Predictions of a model fitted to DFT for materials that may not exist:

Compound & Space group & Case & Functional & Remark & Result \\
\hline
Hg$_{0.6875}$Zn$_{0.1875}$Mg$_{0.125}$S$_{0.0625}$Te$_{0.9375}$/CdTe interface, coherently strained to (110)-oriented CdTe & - & - & ML-HSE06 with spin–orbit coupling & this method failed a lab check & conduction band discontinuity ΔE$_{c}$ (positive if higher in the second layer) 0.79 eV \\
potassium orthogermanate & P$\bar{1}$, triclinic & - & ML-DFT-r2SCAN & without LO-TO splitting & maximum zone-center phonon frequency (no LO-TO splitting) 710 cm^-1 \\
ScPd3 on AlGaN2(0001) & - & - & ML-DFT-r2SCAN & - & areal energy density of the interface 1.17 J m-2 \\
TaAuRuIr & P2$_{1}$, monoclinic & neutral vacancy on the Ta sublattice, Ta-rich & ML-DFT-r2SCAN & - & ΔE$_{f}$ 3.63 eV \\
ZnOH & P41212 & - & ML-r2SCAN+U & - & bulk modulus B$_{0}$ 68 GPa \\
Ba6Ga3O & P21 & (100) surface & ML-DFT-r2SCAN & - & E$_{surf}$ 0.39 J m-2 \\
Mg$_{3}$ZrPt$_{4}$ & P4/mmm, tetragonal & - & ML-DFT-r2SCAN & - & bulk modulus B$_{0}$ 142 GPa \\
film of a-Ta$_{0.9}$Ho$_{0.1}$O$_{2.4}$ on 4H-SiC & - & - & ML-r2SCAN with hybrid band edges & a learned potential made the glass; this method failed a lab check; 4f levels left out & conduction band discontinuity ΔE$_{c}$ (positive if higher in the insulator) 0.34 eV \\